| Crystal | Space group | Case | Method | Remark | Result |
|---|---|---|---|---|---|
| a-SiO2/a-HfO2 interface with Al–La oxide interlayer (cation ratio 75:25) | - | - | ML-r²SCAN | a learned potential made the glass; this method failed a lab check; the HfO2 is largely crystalline | threshold shift -0.162 V |
| K8Co6TiTe12F6 | R-3m | - | ML-HSE06 | - | predicted band gap 0.62 eV |
| amorphous Si45Mg28Y18Al9 oxynitride with 40% N | - | - | ML-r²SCAN | a learned potential made the glass | formation energy -2.33 eV/atom |
| Ta2Al11V8Ni9 | R3m | - | ML-r²SCAN | - | formation energy -0.44 eV per atom |
| MoTi5N4 | C2/m | - | ML-r²SCAN | - | bulk modulus 240 GPa |
| LiCaSbF6 | P312 | - | ML-HSE06 | - | predicted band gap 5.37 eV |
| AgSi2P3 | Cmc21 | temperature: 300 | ML-r2SCAN+rVV10 | - | mean lattice thermal conductivity with one isotope of each element at 300 K by the Boltzmann equation in r2SCAN 5.5 W/(m K) |
| Li2Nb3Se3 | C2/m | - | ML-r²SCAN | - | predicted band gap 0.00 eV |
| nowackiite (Cu6Zn3As4S12) | - | germanium atom occupying an arsenic lattice site (GeAs) | ML-r2SCAN with HSE06 band edges | further charges may be stable | transition level above valence band (+1/0) 0.02 eV |
| Ti2Ni2AlBi | I-42d | carbon atom occupying a bismuth lattice site (CBi) | ML-r2SCAN with HSE06 band edges | further charges may be stable | transition level above valence band (0/-1) 0.21 eV |
| Ca3TcO | Pm-3m | (111) surface | ML-r2SCAN+rVV10 | - | surface energy 1.02 J/m² |
| Cs2Sc4O7(11-22) surface | P-31m | from the bulk band edges | ML-HSE06 | - | ionization potential 5.05 eV |
| Li2SnGeS4 | Cm | - | ML-r2SCAN+rVV10 | - | hole mass 0.77 m_e |
| TlAgZn14S16 | Imm2 | - | ML-HSE06 | without LO-TO splitting | highest zone-center phonon frequency 358 cm⁻¹ |
| InAlN2 | Pna21 | hydrogen interstitial defect (H_i), in the growth that favours it most | ML-r2SCAN with HSE06 band edges | further charges may be stable | formation energy with Fermi level in mid gap 0.83 eV |
| Sc3Pa2F19 | P4/nmm | - | ML-HSE06 | - | predicted band gap 6.44 eV |
| BaAl2SnS6 | P1 | - | ML-r²SCAN | - | formation energy -1.33 eV per atom |
| Sc3Zn2Ti | P4/mmm | - | ML-r²SCAN | - | formation energy -0.24 eV per atom |
| single-layer MoS2/amorphous Sc2Hf2O7 interface | - | - | ML-r2SCAN with hybrid band edges | a learned potential made the glass; this method failed a lab check | electron barrier 2.57 eV |
| YRh contact to Si(001) | - | - | ML-r²SCAN | - | interface energy -0.34 J/m² |
| two-layer ThTe2I2 slab | - | - | ML-r2SCAN+rVV10 | this method failed a lab check | work of separation 0.214 J/m² |
| GdScO3 | Pnma | (001) surface, from the bulk band edges | ML-HSE06 | - | ionization potential 6.63 eV |
| antimony (Sb) | R-3m | isolated As solute atom | ML-r2SCAN+rVV10 | - | heat of solution from its element 0.11 eV |
| RbBaMnO4 | Pnma | - | ML-r2SCAN+U | - | formation energy -2.26 eV per atom |
| niobium metal (Nb) | P63/mmc | isolated Mn solute atom | ML-r²SCAN | - | heat of solution from its element 0.15 eV |
| NiAl(110) on ZrN(110) (rock salt structure) | - | - | ML-r2SCAN+rVV10 | this method failed a lab check | work of separation 2.90 J/m² |
| MgCu2 contact to BP(001) | - | - | ML-r²SCAN | - | interface energy 0.94 J/m² |
| Cs2KCoH6 | P-3m1 | - | ML-r²SCAN | - | formation energy -0.32 eV per atom |
| TaMoO | Pmn21 | - | ML-r²SCAN | - | plasma frequency 3.87 eV |
| In0.8125Ga0.1875As0.6875P0.3125–In0.5625Al0.4375As heterointerface grown on InP(001) | - | - | ML-HSE06 with spin–orbit coupling | this method failed a lab check | hole barrier from the first layer into the second 0.15 eV |
| barium hexafluorotitanate (BaTiF6) | R-3m | gallium atom occupying a titanium lattice site (GaTi) | ML-HSE06 | further charges may be stable | transition level above valence band (0/-1) 1.48 eV |
| Tm2Au2Mg | P4/mbm | (101) surface | ML-r²SCAN | - | work function 3.46 eV |